Surrogate-model predictions

1. zinc selenide (ZnSe), substitutional aluminum impurity at the zinc site next to a substitutional rhenium impurity at the zinc site: ML-HSE06 (remark: shallow levels aren't counted) transition level above valence band (+1/0) 2 eV
2. aluminum nitride (AlN), substitutional boron impurity at the aluminum site next to a substitutional silicon impurity at the nitrogen site: ML-HSE06 (remark: shallow levels aren't counted) transition level above valence band (0/-1) 2.75 eV
3. 4H-silicon carbide (space group P6₃mc), substitutional gallium impurity at the carbon site next to a carbon vacancy defect: surrogate HSE06 (remark: shallow levels aren't counted) transition level above valence band (+2/+1) 0.47 eV
4. rutile SnO2 (space group P42/mnm), S on O's site next to Ti on Sn's site: ML-HSE06 (remark: shallow levels aren't counted) transition level above valence band (+4/+2) 1.03 eV
5. diamond cubic Si (space group Fd-3m), B on Si's site next to S on Si's site: estimated HSE06 (remark: shallow levels aren't counted) transition level above valence band (+1/0) 0.84 eV
6. 2H-molybdenum disulfide (space group P6₃/mmc), substitutional boron impurity at the molybdenum site next to a substitutional silicon impurity at the sulfur site: ML-predicted HSE06 (remark: shallow levels aren't counted) transition level above valence band (+1/0) 0.21 eV
7. zinc oxide (ZnO), substitutional carbon impurity at the oxygen site next to a substitutional rhenium impurity at the zinc site: ML-estimated HSE06 (remark: shallow levels aren't counted) transition level above valence band (+1/0) 2.24 eV
8. theta-alumina, substitutional nitrogen impurity at the oxygen site next to a manganese interstitial: ML-predicted HSE06 (remark: shallow levels aren't counted) transition level above valence band (0/-1) 5.44 eV
9. monoclinic zirconia (space group P2₁/c), substitutional lithium impurity at the zirconium site next to a substitutional titanium impurity at the zirconium site: ML-estimated HSE06 (remark: shallow levels aren't counted) transition level above valence band (-1/-3) 1.74 eV
10. gallium nitride (GaN), substitutional arsenic impurity at the nitrogen site next to a substitutional tantalum impurity at the gallium site: estimated HSE06 (remark: shallow levels aren't counted) transition level above valence band (+1/0) 2.82 eV
11. zinc-blende SiGe (space group F-43m), interstitial Cu next to interstitial F, an ordered alloy: ML-HSE06 (remark: shallow levels aren't counted) transition level above valence band (+2/0) 0.04 eV
12. m-hafnium oxide, hafnium vacancy defect next to a copper interstitial: ML-predicted HSE06 (remark: shallow levels aren't counted) transition level above valence band (+2/+1) 0.94 eV
13. InGaZnO4 (space group P2/m), Li on In's site next to interstitial Fe, an ordered alloy: estimated HSE06 (remark: shallow levels aren't counted) transition level above valence band (+1/0) 1.65 eV
14. HfSiO4 (space group I41/amd), K on Si's site next to Se on O's site: surrogate HSE06 (remark: shallow levels aren't counted) transition level above valence band (0/-1) 2.46 eV
15. ordered Hf₀.₅Zr₀.₅O₂ (space group Pc), substitutional sodium impurity at the hafnium site next to a sodium interstitial, an ordered alloy: ML-estimated HSE06 (remark: shallow levels aren't counted) transition level above valence band (+1/0) 0.86 eV
16. gallium arsenide (GaAs), substitutional germanium impurity at the gallium site next to a gallium vacancy defect: ML-predicted HSE06 (remark: shallow levels aren't counted) transition level above valence band (0/-1) 0.21 eV